We used a machine-learned model to estimate what the named method would give for every value below; these are not calculations or measurements. Some random noise has been added.

Note on Ga on Si's site next to interstitial Nb in diamond cubic Si (Fd-3m): complex binding energy (neutral defects, energy released on pairing) with ML-predicted HSE06 is 1.7 eV.
ML-predicted r2SCAN | a substitutional C atom at the buried interface of AuGa (relaxed from COD 9008926)-covered Ge(110) (remark: an idealized interface) | dopant segregation energy | about -0.6 eV
[ML-predicted HSE06] The pairing energy for neutral defects (positive if bound) for Nb on Mo's site next to interstitial Ru in 2H-MoS2 (P63/mmc) is 1.29 eV.
For one N atom in place of a host Si atom at the boundary between Si(110) and a film of Zr5Te4 (remark: an idealized interface), ML-predicted r2SCAN gives the best-site segregation energy (interface minus semiconductor interior) as -3.5 eV.
When an extra H atom between lattice sites at the buried interface of ZrH-covered Si(110) (remark: an idealized interface) is treated with ML-predicted r2SCAN, the minimum segregation energy (interface minus semiconductor interior, at the most favourable site) is -1.30 eV.
Going by ML-predicted HSE06, the binding energy of the complex (neutral defects, positive if bound) for a Zr self-interstitial complexed with interstitial Ag in tetragonal zirconium orthosilicate (ZrSiO4) (I41/amd) should be -0.1 eV.
Question: For the B-Co pair (B$_{\mathrm{Hf}}$–Co$_{\mathrm{Zr}}$) in ordered Hf$_{0.5}$Zr$_{0.5}$O$_{2}$ (Pc, ordered arrangement of the alloy atoms), what is the E$_{b}$ (> 0 is attractive) for neutral pair from neutral constituents in ML-predicted HSE06? Answer: 0.7 eV.
Within ML-predicted HSE06, the association energy (neutral pair from neutral constituents, isolated defects minus complex) for V_Mo–Cuᵢ in molybdenite (molybdenum(IV) sulfide) (P6₃/mmc, #194) comes to 2.64 eV.
ML-predicted r2SCAN interfacial work of separation for the Bi(0001)/Mo2C(111) (ζ-Fe2N structure) interface after the addition of Ti at 2.7 atoms per nm² (remark: not checked against measurements): 1.9 J/m2.
Within ML-predicted HSE06, the E_b for neutral defects (energy released on pairing) for the Na–Mg complex (Na(i)–Mg(Ge)) in diamond-cubic germanium comes to about 1.6 eV.
What does ML-predicted r2SCAN give for the dopant segregation energy (positive if the dopant prefers the semiconductor interior to every interface site) of the SrGe/Si(110) heterointerface hosting the S-on-Si substitution (remark: an idealized interface)? -3.2 eV.
With exchange and correlation described by ML-predicted HSE06, the incremental binding energy (separate cluster and interstitial minus the combined complex, all neutral) for Ge (germanium) containing interstitial Zr attached to the vacancy-centred Se3V cluster is 2.8 eV.
If you need the binding energy (positive if they attract) (between neutral defects) for W on Si's site next to Zr on Si's site in diamond cubic Si (Fd-3m), ML-predicted HSE06 gives 2.3 eV.
The value we adopt for the ML-predicted r2SCAN dopant segregation energy (best interface site relative to the semiconductor interior, negative if the interface is preferred) of C substituting for Si at the plane of contact between Cd (hcp) and Si(110) (remark: an idealized interface) is -0.6 eV.
